Q: What does ML-r2SCAN+rVV10 with HSE06 band edges give for Os(0001)/LiTaO$_3$(10$\bar{1}$0)?
A: The electron injection barrier is 1.72 eV.

Q: What does ML-r2SCAN+rVV10 with HSE06 band edges give for Co(0001) on Ca-ended CaSnO3(010) (orthorhombic perovskite structure)?
A: The electron injection barrier is 0.52 eV.

Task: estimate the ML-r2SCAN+rVV10 with HSE06 band edges result for Ru(0001)/Ta$_2$O$_5$(111).
Answer: electron injection barrier 1.25 eV

Task: estimate the ML-r2SCAN+rVV10 with HSE06 band edges result for Au(111)/YOF(0001).
Answer: electron injection barrier 4.05 eV

Q: What does ML-r2SCAN+rVV10 with HSE06 band edges give for CuPd(110)/rutile-structured GeO$_2$(101)?
A: The electron injection barrier is 0.82 eV.

Task: estimate the ML-r2SCAN+rVV10 with HSE06 band edges result for Sb(0001)/TiO2-terminated SrTiO$_3$(001).
Answer: electron injection barrier 1.06 eV

Q: What does ML-r2SCAN+rVV10 with HSE06 band edges give for Tl(0001) on NaTaO3(120) (orthorhombic perovskite structure)?
A: The electron injection barrier is -0.12 eV.

Task: estimate the ML-r2SCAN+rVV10 with HSE06 band edges result for CuAu(101)/SnO$_2$(100).
Answer: electron injection barrier -0.32 eV